Machine-learning estimates, not calculations

compound	symmetry	system	theory	remark	result
rock-salt magnesium oxide	-	diffusion of the As_O-Va_O complex, 1+ charge state	ML-predicted r²SCAN	-	migration barrier 3.2 eV
Si2N2O	Cmc21	O on N's site next to interstitial Na	surrogate HSE	-	binding energy (positive if they attract) (O_N(-1) + Na_i(-1) → O_N–Na_i(-2)) 2.08 eV
3C-SiC	F-43m	Bi on Si's site next to Te on Si's site	ML-estimated HSE	-	binding energy (positive if they attract) (Bi_Si(+1) + Te_Si(+2) + e⁻ → Bi_Si–Te_Si(+2)) -0.64 eV
h-boron nitride	-	pair made of a vacant boron site and an yttrium-for-boron substitution	estimated HSE	-	binding energy (positive if they attract) (Y_B(0) + v_B(-2) → Y_B–v_B(-2)) 2.89 eV
fluorite ceria	-	pair made of a lithium interstitial and a nitrogen-for-oxygen substitution	ML-estimated HSE	-	binding energy (positive if they attract) (N_O(+2) + Li_i(+1) → N_O–Li_i(+3)) -0.07 eV
c-silicon	-	pair made of substitutional palladium and substitutional beryllium	ML-predicted HSE	-	binding energy (positive if they attract) (between neutral defects) 2.36 eV
alpha-Al2O3	R-3c	Hf on Al's site next to Sn on Al's site	ML-estimated HSE	shallow levels aren't counted	transition level above valence band (-1/-2) 7.46 eV
β-silicon nitride	-	pair made of a sodium interstitial and a phosphorus-for-silicon substitution	ML-HSE	shallow levels aren't counted	transition level above valence band (0/-2) 4.37 eV
rhombohedral lanthanum aluminate	#167	pair made of a zirconium-for-aluminum substitution and an indium-for-lanthanum substitution	ML-predicted HSE	shallow levels aren't counted	transition level above valence band (+1/-1) 5.3 eV
zinc-blende ZnSe	#216	pair made of an yttrium-for-zinc substitution and a chlorine-for-selenium substitution	surrogate HSE	-	binding energy (positive if they attract) (Cl_Se(+1) + Y_Zn(+1) → Cl_Se–Y_Zn(+2)) -0.28 eV
tetragonal strontium titanate	#140	pair made of a calcium-for-strontium substitution and an arsenic-for-oxygen substitution	ML-predicted HSE	-	binding energy (positive if they attract) (As_O(-1) + Ca_Sr(0) → As_O–Ca_Sr(-1)) 0.02 eV
monoclinic ZrO2	P21/c	vacancy of Zr next to interstitial Mn	estimated HSE	-	binding energy (positive if they attract) (between neutral defects) 7.11 eV
zinc-blende gallium antimonide	-	interstitial fluorine diffusion, 1- charge state	estimated HSE	-	migration barrier 0.9 eV
monoclinic IGZO	#10	pair made of a tungsten-for-gallium substitution and a sodium-for-indium substitution, compositionally ordered alloy	ML-predicted HSE	-	binding energy (positive if they attract) (Fermi level at mid-gap) 1.99 eV
garnet YAG	-	interstitial nickel diffusion, 3+ charge state	ML-predicted r²SCAN	-	migration barrier 0.96 eV
rutile tin dioxide	#136	pair made of a copper-for-tin substitution and a carbon-for-oxygen substitution	ML-predicted HSE	shallow levels aren't counted	transition level above valence band (+1/-1) 2.39 eV
cubic calcium fluoride	#225	pair made of a phosphorus-for-calcium substitution and a cadmium-for-calcium substitution	surrogate HSE	shallow levels aren't counted	transition level below conduction band (-1/-2) 1.71 eV
monoclinic hafnium oxide	-	interstitial copper diffusion, 1- charge state	ML-estimated r²SCAN	-	migration barrier 2.04 eV
zinc-blende gallium phosphide	-	pair made of a vanadium interstitial and a chlorine-for-phosphorus substitution	estimated HSE	-	binding energy (positive if they attract) (between neutral defects) 0.84 eV
α-quartz silica	#154	pair made of a tin-for-silicon substitution and a scandium-for-silicon substitution	ML-predicted HSE	-	binding energy (positive if they attract) (Sc_Si(-1) + Sn_Si(-1) → Sc_Si–Sn_Si(-2)) -1.07 eV
B3 aluminum arsenide	-	pair made of a manganese-for-aluminum substitution and a hafnium-for-aluminum substitution	ML-HSE	shallow levels aren't counted	transition level above valence band (+1/0) 0.6 eV
rutile GeO2	P42/mnm	Ca on Ge's site next to Cu on Ge's site	estimated HSE	-	binding energy (positive if they attract) (Fermi level at the valence band's top) 1.13 eV
anatase titanium dioxide	-	pair made of an antimony-for-titanium substitution and a niobium-for-titanium substitution	surrogate HSE	-	binding energy (positive if they attract) (Fermi level at the conduction band's bottom) -0.09 eV
Ge	Fd-3m	Y migration by the vacancy mechanism, diamond-cubic, on Ge's site, paired with a vacancy of Ge, charge 0	ML-r²SCAN	-	migration barrier 1.92 eV